Estimates for ideal, clean interfaces

With ML-predicted r²SCAN+rVV10, we obtain for the triclinic HfZrO4(110) [baddeleyite (110)]/HfS2(0001) interface a work of separation of 0.49 J/m².

With ML-predicted r²SCAN+rVV10, we obtain for Sr(111) on MgSiN2(100) (β-NaFeO2 structure) (remark: this method failed its lab check) a work of separation of 1.64 J/m².

With ML-predicted r²SCAN+rVV10, we obtain for the cubic La(111)/Sc2Si2O7(110) interface (remark: this method failed a lab check: work of separation) a work of separation of 1.26 J/m².

With ML-predicted r²SCAN+rVV10, we obtain for the KErTe2(10-11)/cubic GaN(110) interface a work of separation of 0.65 J/m².

With ML-predicted r²SCAN+rVV10, we obtain for P63/mmc TiSe(10-10) on Fm-3m Pd(111) a work of separation of 2.72 J/m².

With ML-predicted r²SCAN+rVV10, we obtain for the CuAl2(110)/VIr3(111) interface a work of separation of 4.66 J/m².

With ML-predicted r²SCAN+rVV10, we obtain for the ZrIr3(100)/BaHBr(001) interface (remark: this method failed a lab check: work of separation) a work of separation of 1 J/m².

With ML-predicted r²SCAN+rVV10, we obtain for the HfMo2(100)/LaMg(100) interface a work of separation of 2.78 J/m².

Calculations on the YGe(010)/SrCaSi(001) interface with ML-predicted r²SCAN+rVV10 (remark: this method failed a lab check: work of separation) yield a work of separation of 1.23 J/m².

Calculations on the YGe(001)/CaGeN2(001) interface with ML-predicted r²SCAN+rVV10 (remark: this method failed a lab check: work of separation) yield a work of separation of 2.08 J/m².

Calculations on the La3TaO7(110)/BaAgP(0001) interface with ML-predicted r²SCAN+rVV10 yield a work of separation of 1.9 J/m².

With ML-predicted r²SCAN+rVV10, we obtain for the Co2FeGa(111)/YGe(001) interface a work of separation of 3.15 J/m².

Calculations on the Sn(100)/TiSi2(010) (Cmcm) interface with ML-predicted r²SCAN+rVV10 yield a work of separation of 2.05 J/m².

Calculations on the As(0001)/TaO2(100) interface with ML-predicted r²SCAN+rVV10 yield a work of separation of 0.28 J/m².

With ML-predicted r²SCAN+rVV10, we obtain for the W(110)/Ga-terminated Ti2GaC(0001) interface (remark: this method has passed no lab check, and failed one on pairs that react) a work of separation of 4.51 J/m².

With ML-predicted r²SCAN+rVV10, we obtain for the ZrCl2(0001)/InF3(0001) interface a work of separation of 0.34 J/m².